# Values estimated by a neural network (not simulated directly)

We ran ML-r2SCAN+rVV10 with HSE06 band edges on R-3m CaCN2(11-20) on I-4 BAsO4(100) and found that its valence offset (film less substrate) is 4.83 eV.